Machine-learning estimates, not calculations

According to ML-predicted r²SCAN+rVV10, LaPd3(111) grown on TaMoN(001) has an ideal work of separation (W_sep) of 1.9 J/m^2. At the ML-predicted r²SCAN+rVV10 level, NbIr(100) grown on KCl(100) (remark: this method failed a lab check: work of separation) shows an ideal work of separation (W_sep) of 0.62 J/m^2. According to ML-predicted r²SCAN+rVV10, Al3Sc(111) on N-ended MoN(11−20) (δ-MoN structure) (remark: this method has passed no lab check, and failed one on pairs that react) has a separation work of 2.5 J/m^2. According to ML-predicted r²SCAN+rVV10, Y5Ge3(10-10) grown on ThOTe(001) (remark: this method failed a lab check: work of separation) has an ideal work of separation (W_sep) of 1.23 J/m^2. At the ML-predicted r²SCAN+rVV10 level, the Ce(001)–O-terminated PdCoO2(0001) interface (remark: this method has passed no lab check, and failed one on pairs that react) shows a separation work of 5.43 J/m^2. According to ML-predicted r²SCAN+rVV10, CuS(0001) grown on NdB6(111) has an ideal work of separation (W_sep) of 1.34 J/m^2. At the ML-predicted r²SCAN+rVV10 level, Ni2Ge(101) grown on Ti2N(111) shows an ideal work of separation (W_sep) of 3.71 J/m^2. According to ML-predicted r²SCAN+rVV10, Fd-3m TiW(100) [bcc (100)] on Fd-3m LaRh2(111) has an ideal work of separation (W_sep) of 3.43 J/m^2. At the ML-predicted r²SCAN+rVV10 level, BiSe2(100) grown on AgLaOS(001) shows an ideal work of separation (W_sep) of 0.99 J/m^2. At the ML-predicted r²SCAN+rVV10 level, La2SiO5(100) grown on SrIn2O4(001) shows an ideal work of separation (W_sep) of 1.18 J/m^2. According to ML-predicted r²SCAN+rVV10, InTe(111) grown on BaHBr(001) (remark: this method failed a lab check: work of separation) has an ideal work of separation (W_sep) of 0.23 J/m^2. According to ML-predicted r²SCAN+rVV10, Ti9Se2(010) grown on TaAs2(20-1) has an ideal work of separation (W_sep) of 2.39 J/m^2. At the ML-predicted r²SCAN+rVV10 level, Au(110) grown on MgAu(110) shows an ideal work of separation (W_sep) of 2.38 J/m^2. According to ML-predicted r²SCAN+rVV10, TiSi2(010) [Cmcm] grown on Ta6S(100) has an ideal work of separation (W_sep) of 3.94 J/m^2. According to ML-predicted r²SCAN+rVV10, NiB(010) grown on SiB3(010) (remark: this method failed a lab check: work of separation) has an ideal work of separation (W_sep) of 2.69 J/m^2. According to ML-predicted r²SCAN+rVV10, Cu2SnTe3(101) grown on Sn(101) has an ideal work of separation (W_sep) of 0.71 J/m^2. At the ML-predicted r²SCAN+rVV10 level, TiN(001) on KMgF3(110) (cubic perovskite structure) (remark: this method failed a lab check: a work of adhesion's change between two substrates) shows a separation work of 0.69 J/m^2. According to ML-predicted r²SCAN+rVV10, NiSb(10-11) grown on AuSn4(001) has an ideal work of separation (W_sep) of 1.9 J/m^2. At the ML-predicted r²SCAN+rVV10 level, W2C(010) grown on Pb2O3(10-1) (remark: this method failed a lab check: work of separation) shows an ideal work of separation (W_sep) of 4.22 J/m^2. At the ML-predicted r²SCAN+rVV10 level, Be(10-11) grown on LaH2(111) shows an ideal work of separation (W_sep) of 1.87 J/m^2. At the ML-predicted r²SCAN+rVV10 level, P21/c As2S3(010) on Fm-3m Mg2Sn(111) shows an ideal work of separation (W_sep) of 0.61 J/m^2. According to ML-predicted r²SCAN+rVV10, RuO2(110) grown on RbHoSe2(10-14) (remark: this method failed a lab check: work of separation) has an ideal work of separation (W_sep) of 1.03 J/m^2. According to ML-predicted r²SCAN+rVV10, Nb5B6(010) grown on LuPd(110) has an ideal work of separation (W_sep) of 3.43 J/m^2. At the ML-predicted r²SCAN+rVV10 level, TiO(001) grown on monoclinic HfZrO4(10-2) [ferroelectric hafnia (210)] (remark: this method failed a lab check: work of separation) shows an ideal work of separation (W_sep) of 2.31 J/m^2.